orthorhombic AuSn₄ (010)/cubic Nb₃Pt (100) stack / ML-r²SCAN+rVV10 (remark: this method failed a lab check) / separation work 2.84 J m-2
cubic ZnS (110)/InSe (0001) (P6₃/mmc) stack / ML-r²SCAN+rVV10 (remark: this method failed a lab check) / separation work 0.22 J m-2
rhombohedral Bi₂Se₃ (0001)/tetragonal Bi₂O₂Se (112) stack / ML-r²SCAN+rVV10 (remark: this method failed a lab check) / separation work 0.38 J m-2
P-1 In4Sn3O12(01-1) on P42/mnm SnO2(100), fit 2 / ML-r²SCAN+rVV10 (remark: this method failed a lab check) / separation work 1.64 J m-2
P63/mmc Ti(10-10) on P4/mmm MnPt(101), fit 3 / ML-r²SCAN+rVV10 (remark: this method failed a lab check) / separation work 4.24 J m-2
orthorhombic SrV₂O₆ (100)/cubic RbBr (100) stack / ML-r²SCAN+rVV10 (remark: this method failed a lab check) / separation work 0.12 J m-2
hexagonal TiSe (101̄0)/orthorhombic perovskite SrRuO₃ (010) stack / ML-r²SCAN+rVV10 (remark: this method failed a lab check) / separation work 2.45 J m-2
Fm-3m NaBr(100) on Fm-3m Rb2O(110) / ML-r²SCAN+rVV10 (remark: this method failed a lab check) / separation work 0.44 J m-2
cubic FeCo (110)/cubic CdTe (110) stack / ML-r²SCAN+rVV10 (remark: this method failed a lab check) / separation work 1.57 J m-2
rhombohedral RbTmO₂ (0001)/rhombohedral InBO₃ (101̄1) stack / ML-r²SCAN+rVV10 (remark: this method failed a lab check) / separation work 0.54 J m-2
hexagonal Hf (101̄1)/NaTl-type LiGa (111) stack, coincidence cell 4 / ML-r²SCAN+rVV10 (remark: this method failed a lab check) / separation work 2.22 J m-2
orthorhombic Ge₂ON₂ (010)/hexagonal MoTe₂ (0001) stack / ML-r²SCAN+rVV10 (remark: this method failed a lab check) / separation work 0.39 J m-2
α-W (110)/α-AlAsO₄ (011̄2) stack / ML-r²SCAN+rVV10 (remark: this method failed a lab check) / separation work 2.39 J m-2
cubic LaMg₂ (111)/hexagonal WC (101̄0) stack, coincidence cell 3 / ML-r²SCAN+rVV10 (remark: this method failed a lab check) / separation work 3.38 J m-2
monoclinic Pb₂O₃ (100)/monoclinic AlNbO₄ (110) stack / ML-r²SCAN+rVV10 (remark: this method failed a lab check) / separation work 0.83 J m-2
ferroelectric orthorhombic ZrO₂ (110)/cubic Hg₃S₂Cl₂ (100) stack / ML-r²SCAN+rVV10 (remark: this method failed a lab check) / separation work 0.97 J m-2
rhombohedral NiS (112̄0)/delafossite PtCoO₂ (011̄2) stack / ML-r²SCAN+rVV10 (remark: this method failed a lab check) / separation work 1.33 J m-2
tetragonal LaCuOSe (100)/orthorhombic CaH₂ (001) stack / ML-r²SCAN+rVV10 (remark: this method failed a lab check) / separation work 0.98 J m-2
orthorhombic CaBr₂ (010)/cubic ScAs (100) stack / ML-r²SCAN+rVV10 (remark: this method failed a lab check) / separation work 0.43 J m-2
TiSi2-type RuAl₂ (001)/cubic Sc₂O₃ (110) stack / ML-r²SCAN+rVV10 (remark: this method failed a lab check) / separation work 1.34 J m-2
γ′-Cu₃Al (100)/cubic ScF₃ (100) stack / ML-r²SCAN+rVV10 (remark: this method failed a lab check) / separation work 0.44 J m-2
tetragonal HgI₂ (001)/CsCl-type TmTl (110) stack, coincidence cell 2 / ML-r²SCAN+rVV10 (remark: this method failed a lab check) / separation work 1.26 J m-2
trigonal Sb₂Te (0001)/tetragonal MnAl (201) stack / ML-r²SCAN+rVV10 (remark: this method failed a lab check) / separation work 1.31 J m-2
cubic CdTe (110)/rhombohedral RhF₃ (112̄0) stack / ML-r²SCAN+rVV10 (remark: this method failed a lab check) / separation work 1.35 J m-2